# Machine-learning estimates (not first-principles results)

ML-r²SCAN+rVV10 run on Bi14Te13O8 (R-3), at T = 300 K finished: percentage contribution of four-phonon processes to the scattering of heat-carrying phonons = 10.9
ML-r²SCAN+rVV10 run on Sr4Fe (Cmmm) finished: atomisation energy per atom = 2.34 eV atom⁻¹
ML-r²SCAN+U run on K2MgNiF6 (P4/mmm) finished: width of the magnon spectrum = 34 meV
ML-r²SCAN+rVV10 with HSE06 band edges run on Pnma GdGaO3 (110) grown on P-4m2 Si3Ge (112) [diamond structure (110)] (remark: 4f levels left out) finished: conduction band lineup (film measured from the substrate) = 1.06 eV